# Estimates from a network trained on simulations for materials that may not exist (not simulated directly)

ML-HSE06 run on Li2SiN2 (space group I4/mmm), W on Li's site (remark: further charges may be stable) finished: transition level above valence band (+1/0) = 3.21 eV
ML-HSE06 run on Ga2O3 (space group R-3c), interstitial O (remark: further charges may be stable) finished: transition level above valence band (+1/0) = 1.29 eV
ML-r2SCAN with HSE06 band edges run on TeMoO₆ (space group Amm2, orthorhombic), O self-interstitial (remark: further charges may be stable) finished: transition level above valence band (+1/0) = 1.88 eV
ML-r2SCAN with HSE06 band edges run on chalcopyrite MgGeSb₂, vacancy on the Sb sublattice (remark: further charges may be stable) finished: transition level above valence band (+1/0) = 0.08 eV
ML-HSE06 run on ScInSe₃ (space group Cmc2₁, orthorhombic), antisite Se on the In sublattice (remark: further charges may be stable) finished: transition level above valence band (+1/0) = 0.63 eV
ML-r2SCAN with HSE06 band edges run on Ca3(AsO4)2 (space group P-3), interstitial O (remark: further charges may be stable) finished: transition level above valence band (+1/0) = 1.45 eV
ML-r2SCAN with HSE06 band edges run on C22H28N2O4 (space group P-1), interstitial N (remark: further charges may be stable) finished: transition level above valence band (+1/0) = 0.92 eV
ML-HSE06 run on Ba₃Sr₃TeS₅ (space group P1̄, triclinic), S self-interstitial (remark: further charges may be stable) finished: transition level above valence band (+1/0) = 0.15 eV
ML-DD-RSH-CAM run on ordered InAs₀.₈₇₅P₀.₁₂₅ (space group F4̄3m, cubic), Ge interstitial (remark: further charges may be stable) finished: transition level above valence band (+1/0) = 0.52 eV
ML-DD-RSH-CAM run on ZnSiAsP (space group Cc, monoclinic), Si-site Cr (remark: further charges may be stable) finished: transition level above valence band (+1/0) = 0.01 eV
ML-r2SCAN+rVV10 with HSE06 band edges run on Sr₄Bi₂Se (space group I4̄2d, tetragonal), antisite Se on the Sr sublattice (remark: further charges may be stable) finished: transition level above valence band (+1/0) = 0.11 eV
ML-r2SCAN with HSE06 band edges run on FeSe₂ (space group Pnnm, orthorhombic), Se-site Br (remark: further charges may be stable) finished: transition level above valence band (+1/0) = 0.83 eV
ML-r2SCAN+rVV10 with HSE06 band edges run on In₃AsSe₃ (space group Cm, monoclinic), Se-site F (remark: further charges may be stable) finished: transition level above valence band (+1/0) = 0.84 eV
ML-r2SCAN with HSE06 band edges run on ordered Mg₀.₅Cd₀.₅O (space group Cm, monoclinic), O-site F (remark: further charges may be stable) finished: transition level above valence band (+1/0) = 2.35 eV
ML-HSE06 run on epsilon-In₂S₃, In-site Sn (remark: further charges may be stable) finished: transition level above valence band (+1/0) = 1.37 eV
ML-DD-RSH-CAM run on AgBiO₂ (space group R3̄m, rhombohedral), vacancy on the O sublattice (remark: further charges may be stable) finished: transition level above valence band (+1/0) = 1.63 eV